A fitted model's guesses for real and hypothetical materials (not calculations):

According to ML-r2SCAN+rVV10 shifted to the HSE06 gap, AgTlTeCl₆ in P312, trigonal has a direct-transition absorption onset at α = 10 × 10⁴ cm⁻¹ of 3.57 eV.
According to ML-r2SCAN+rVV10, tetragonal ThOTe(001) covered by cubic PbSe(110) has an interfacial dipole energy of -0.23 eV.
According to ML-r²SCAN, Ba₂Ge₄GaZn₃ in P4̄m2, tetragonal has an absorption cross section per unit volume of a small sphere in water from 400 to 700 nm of 11.5 μm²/μm³.
At the ML-HSE06+SOC level, the InₓGa₁₋ₓAs (x = 0.125)/ZnₓMg₁₋ₓS (x = 0.3125) heterojunction (substrate: GaAs(001)) shows a predicted band gap of Zn₀.₃₁₂₅Mg₀.₆₈₇₅S of 3.89 eV.
According to ML-r2SCAN+rVV10, Pb(111) on TaB(111) (CrB structure) (remark: this method failed a lab check) has a contact angle (CA) of 0 °.
At the ML-r²SCAN level, AlTlLa₂ in P4/mmm, tetragonal shows an incompressibility K of 50 GPa.
At the ML-r²SCAN level, NiCaGe₃ in I4mm, tetragonal shows an imaginary dielectric function ε2(633 nm) of 21.6.
According to ML-r2SCAN+rVV10, GaZnSbS in R3m, rhombohedral (temp. 300 K) has a median group speed of heat-conducting phonon modes of 2.28 km/s.
At the ML-r²SCAN level, Nb2FePtSn2 in I-42d shows a phonon cutoff frequency of 317 1/cm.
According to ML-r2SCAN+rVV10, PCrS₂ in R3̄m, rhombohedral has a magnetic moment per atom of 0.001 μB/atom.
According to ML-r²SCAN, MgTi₂O₅ (magnesium dititanate) in Cmcm, orthorhombic has a phonon cutoff frequency of 903 1/cm.
At the ML-r2SCAN+SOC level, Rb2HgSnS4 in I-42m shows a VB spin-splitting coefficient α of 0.0652 eV Å.
According to ML-r²SCAN, Au₃Ni₂Fe₁₀Zn₁₃ in P321, trigonal has a bulk resistivity times mean free path along the axis where the product is largest of 20.5 ×10⁻¹⁶ Ω m².
At the ML-r2SCAN+rVV10 level, cubic CoCr₂O₄(110) covered by cubic ZrRu(100) shows a shortest distance across the interface of 2.04 Å.
According to ML-r2SCAN+rVV10, tetragonal MnPd(001) covered by orthorhombic CaAg(001) has a contact potential difference (CPD) of -1.38 eV.
At the ML-HSE level, CdMg₂Se₃ in C2/m, monoclinic shows a birefringence of 0.017.